Estimates for ideal, clean interfaces

compound & functional & remark & work of separation [J/m²] \\
\hline
Hf$_3$Al$_3$C$_5$ (0001) (P6$_3$/mmc)/PtCoO$_2$ (11-20) (R-3m) interface & ML-estimated r2SCAN+rVV10 & - & 3.6 \\
Pt$_2$B (10-10) (P6$_3$/mmc)/CaSnF$_6$ (01-12) (R-3) interface & ML-estimated r2SCAN+rVV10 & this method failed a lab check: work of separation & 0.6 \\
niobium nitride (10-10) (P-6m2)/cadmium selenide (100) (F-43m) interface & ML-estimated r2SCAN+rVV10 & this method failed a lab check: work of separation & 0.5 \\
nickel monoboride (110) (Cmcm)/lithium peroxide (0001) (P6$_3$/mmc) interface & ML-estimated r2SCAN+rVV10 & this method failed a lab check: work of separation & 1.1 \\
manganese bismuth (10-10) (P6$_3$/mmc)/silica (01-11) (P3$_2$21) interface & ML-estimated r2SCAN+rVV10 & this method failed a lab check: work of separation & 0.6 \\
gold (111) (Fm-3m)/iron diselenide (010) (Pnnm) interface & ML-estimated r2SCAN+rVV10 & this method failed a lab check: work of separation & 1.1 \\
I4/mmm MoSi2(001) on P6/mmm TaB2(10-12) & ML-estimated r2SCAN+rVV10 & - & 3.9 \\
arsenic telluride (100) (C2/m)/Sm$_2$O$_2$Se (01-11) (P-3m1) interface & ML-estimated r2SCAN+rVV10 & - & 0.2 \\